# Estimates from a network trained on simulations for known or invented materials (not first-principles results)

At the ML-HSE06 + SOC level, the CdS0.8125Se0.1875–ZnSe0.0625Te0.9375 heterointerface on a (001) ZnTe substrate (remark: this method failed a lab check) shows a VBO (CdS0.8125Se0.1875 relative to ZnSe0.0625Te0.9375) of -1.05 eV.
According to ML-HSE06 + SOC, the Al0.9375Ga0.0625As0.125P0.875–In0.5625Al0.4375P heterointerface on a (001) GaAs substrate (remark: this method failed a lab check) has a VBO (Al0.9375Ga0.0625As0.125P0.875 relative to In0.5625Al0.4375P) of -0.09 eV.
At the ML-HSE06 + SOC level, the In0.5Al0.1875Ga0.3125As–Ge heterointerface on a (110) GaAs substrate (remark: this method failed a lab check) shows a VBO (In0.5Al0.1875Ga0.3125As relative to Ge) of -0.46 eV.
At the ML-HSE06 + SOC level, the In0.6875Al0.3125P–Hg0.3125Zn0.6875S0.9375Se0.0625 heterointerface on a (110) Ge substrate (remark: this method failed a lab check) shows a VBO (In0.6875Al0.3125P relative to Hg0.3125Zn0.6875S0.9375Se0.0625) of 0.59 eV.
At the ML-HSE06 + SOC level, Si0.875Ge0.125/Si0.0625Ge0.9375 on Ge(110) (remark: this method failed a lab check) shows a VBO (Si0.875Ge0.125 relative to Si0.0625Ge0.9375) of -0.46 eV.
According to ML-HSE06 + SOC, the In0.1875Ga0.8125As0.75P0.25–Hg0.5625Mg0.4375S heterointerface on a (001) Hg0.5625Mg0.4375S substrate (remark: this method failed a lab check) has a VBO (In0.1875Ga0.8125As0.75P0.25 relative to Hg0.5625Mg0.4375S) of 1.17 eV.
According to ML-HSE06 + SOC, the In0.3125Ga0.6875P–Al0.125Ga0.875As0.625Sb0.375 heterointerface on a (001) GaAs substrate (remark: this method failed a lab check) has a VBO (In0.3125Ga0.6875P relative to Al0.125Ga0.875As0.625Sb0.375) of -0.90 eV.
At the ML-HSE06 + SOC level, In0.0625Al0.6875Ga0.25As/Al0.3125Ga0.6875As0.6875Sb0.3125 on GaAs(001) (remark: this method failed a lab check) shows a VBO (In0.0625Al0.6875Ga0.25As relative to Al0.3125Ga0.6875As0.6875Sb0.3125) of -0.71 eV.
According to ML-HSE06 + SOC, In0.1875Ga0.8125As0.9375P0.0625/In0.625Al0.375P on GaAs(001) (remark: this method failed a lab check) has a VBO (In0.1875Ga0.8125As0.9375P0.0625 relative to In0.625Al0.375P) of 0.66 eV.
At the ML-HSE06 + SOC level, Al0.75Ga0.25As/Al0.75Ga0.25As0.8125P0.1875 on GaAs(001) (remark: this method failed a lab check) shows a VBO (Al0.75Ga0.25As relative to Al0.75Ga0.25As0.8125P0.1875) of 0.07 eV.
According to ML-HSE06 + SOC, the Si0.15625Ge0.84375–Si0.46875Ge0.53125 heterointerface on a (001) Si substrate (remark: this method failed a lab check) has a VBO (Si0.15625Ge0.84375 relative to Si0.46875Ge0.53125) of 0.33 eV.
At the ML-HSE06 + SOC level, the In0.4375Al0.5Ga0.0625Sb–In0.25Al0.375Ga0.375As0.25Sb0.75 heterointerface on a (001) InSb substrate (remark: this method failed a lab check) shows a VBO (In0.4375Al0.5Ga0.0625Sb relative to In0.25Al0.375Ga0.375As0.25Sb0.75) of -0.15 eV.
At the ML-HSE06 + SOC level, In0.125Ga0.875As0.4375P0.5625/AlP on Zn0.9375Cd0.0625Se(001) (remark: this method failed a lab check) shows a VBO (In0.125Ga0.875As0.4375P0.5625 relative to AlP) of 0.72 eV.
According to ML-HSE06 + SOC, In0.3125Ga0.6875As/Si0.90625Sn0.09375 on Ge0.9Sn0.1(001) (remark: this method failed a lab check) has a VBO (In0.3125Ga0.6875As relative to Si0.90625Sn0.09375) of -0.09 eV.
According to ML-HSE06 + SOC, the Hg0.5Cd0.5S–In0.4375Al0.5625As heterointerface on a (001) GaSb substrate (remark: this method failed a lab check) has a VBO (Hg0.5Cd0.5S relative to In0.4375Al0.5625As) of -0.61 eV.
At the ML-HSE06 + SOC level, the GaP0.25Sb0.75–AlAs0.5625Sb0.4375 heterointerface on a (001) InP substrate (remark: this method failed a lab check) shows a VBO (GaP0.25Sb0.75 relative to AlAs0.5625Sb0.4375) of 0.67 eV.
At the ML-HSE06 + SOC level, the InSb–GaSb heterointerface on a (110) GaSb substrate (remark: this method failed a lab check) shows a VBO (InSb relative to GaSb) of 0.37 eV.
According to ML-HSE06 + SOC, Al0.125Ga0.875As/In0.3125Ga0.6875As0.6875P0.3125 on GaAs(110) (remark: this method failed a lab check) has a VBO (Al0.125Ga0.875As relative to In0.3125Ga0.6875As0.6875P0.3125) of -0.05 eV.
According to ML-HSE06 + SOC, the InP0.6875Sb0.3125–Zn0.5Mg0.5Se0.5Te0.5 heterointerface on a (001) GaSb substrate (remark: this method failed a lab check) has a VBO (InP0.6875Sb0.3125 relative to Zn0.5Mg0.5Se0.5Te0.5) of 0.84 eV.
At the ML-HSE06 + SOC level, the Al0.875Ga0.125Sb–MgSe0.625Te0.375 heterointerface on a (001) CdSe0.1875Te0.8125 substrate (remark: this method failed a lab check) shows a VBO (Al0.875Ga0.125Sb relative to MgSe0.625Te0.375) of 1.44 eV.
According to ML-HSE06 + SOC, the Al0.125Ga0.875As0.5625Sb0.4375–In0.625Al0.3125Ga0.0625As heterointerface on a (001) InAs substrate (remark: this method failed a lab check) has a VBO (Al0.125Ga0.875As0.5625Sb0.4375 relative to In0.625Al0.3125Ga0.0625As) of 0.46 eV.
According to ML-HSE06 + SOC, the In0.125Ga0.875As0.625Sb0.375–In0.5Ga0.5As heterointerface on a (001) InP substrate (remark: this method failed a lab check) has a VBO (In0.125Ga0.875As0.625Sb0.375 relative to In0.5Ga0.5As) of 0.34 eV.
At the ML-HSE06 + SOC level, the GaAs0.3125P0.6875–In0.3125Al0.5625Ga0.125P heterointerface on a (110) GaAs substrate (remark: this method failed a lab check) shows a VBO (GaAs0.3125P0.6875 relative to In0.3125Al0.5625Ga0.125P) of 0.53 eV.
At the ML-HSE06 + SOC level, In0.875Ga0.125As0.4375P0.5625/InAs0.3125P0.6875 on InP(001) (remark: this method failed a lab check) shows a VBO (In0.875Ga0.125As0.4375P0.5625 relative to InAs0.3125P0.6875) of 0.04 eV.
At the ML-HSE06 + SOC level, the Hg0.4375Cd0.5625S–AlAs0.9375P0.0625 heterointerface on a (001) AlAs substrate (remark: this method failed a lab check) shows a VBO (Hg0.4375Cd0.5625S relative to AlAs0.9375P0.0625) of -0.46 eV.
At the ML-HSE06 + SOC level, the Si0.59375Ge0.40625–Ge heterointerface on a (001) In0.6875Ga0.3125P substrate (remark: this method failed a lab check) shows a VBO (Si0.59375Ge0.40625 relative to Ge) of -0.34 eV.
At the ML-HSE06 + SOC level, the ZnS0.6875Se0.3125–AlAs0.4375P0.5625 heterointerface on a (110) In0.019Ga0.981As substrate (remark: this method failed a lab check) shows a VBO (ZnS0.6875Se0.3125 relative to AlAs0.4375P0.5625) of -0.61 eV.
According to ML-HSE06 + SOC, the ZnS0.875Se0.125–ZnSe heterointerface on a (001) GaP substrate (remark: this method failed a lab check) has a VBO (ZnS0.875Se0.125 relative to ZnSe) of -0.67 eV.
According to ML-HSE06 + SOC, the In0.1875Al0.125Ga0.6875As0.375P0.625–AlP heterointerface on a (001) GaAs substrate (remark: this method failed a lab check) has a VBO (In0.1875Al0.125Ga0.6875As0.375P0.625 relative to AlP) of 0.60 eV.
According to ML-HSE06 + SOC, the AlAs0.5Sb0.5–In0.8125Al0.1875As0.3125P0.6875 heterointerface on a (001) InAs substrate (remark: this method failed a lab check) has a VBO (AlAs0.5Sb0.5 relative to In0.8125Al0.1875As0.3125P0.6875) of 0.22 eV.
At the ML-HSE06 + SOC level, the Ge0.875Sn0.125–Si0.96875Sn0.03125 heterointerface on a (001) Si0.75Ge0.25 substrate (remark: this method failed a lab check) shows a VBO (Ge0.875Sn0.125 relative to Si0.96875Sn0.03125) of 1.14 eV.
According to ML-HSE06 + SOC, ZnS0.0625Se0.9375/Ge0.90625Sn0.09375 on InP(110) (remark: this method failed a lab check) has a VBO (ZnS0.0625Se0.9375 relative to Ge0.90625Sn0.09375) of -1.52 eV.